A fitted model's guesses:

Q: What does ML-r2SCAN meta-GGA give for monoclinic Zr2CuGa2 (C2/m)?
A: The volume is 17.6 Å³ per atom.

Q: What does ML-r²SCAN shifted to the HSE06 gap give for monoclinic SrAlB3O6F2 (P2_1/c)?
A: The onset of direct absorption at 1 per μm is 8.38 eV.

Q: What does ML-r²SCAN+rVV10 with HSE06 band edges give for Ba3As2O8(0001)/BaHfN2(001)?
A: The conduction offset (film less substrate) is 0.57 eV.

Q: What does ML-r2SCAN meta-GGA give for monoclinic Na2ScPt5Pb4 (Cm)?
A: The resistivity times mean free path along best axis is 19.5 ×10⁻¹⁶ Ω m².